A fitted model's guesses for real and hypothetical materials (not simulated directly).

At the ML-r2SCAN+rVV10 level, Sc₄CdAs₄Se in R3m, rhombohedral shows a hole mass (in the ab plane) of 0.4 m_e.

According to ML-DFT (r2SCAN), SrTiAs₂O₈ in P3̄, trigonal has a hole mass (in the ab plane) of 4 m_e.